# A fitted model's guesses for possibly hypothetical materials (not calculations)

ML-DFT (r2SCAN) gives orthorhombic Gd<sub>2</sub>SiO<sub>4</sub>Se [Pbcm, No. 57] (300 K) an isotopically pure lattice thermal conductivity of 2.6 W/(m K).
ML-r2SCAN+rVV10 gives orthorhombic silver gallium sulfide [Pmc2<sub>1</sub>, No. 26] (300 K) an isotopically pure lattice thermal conductivity of 1.4 W/(m K).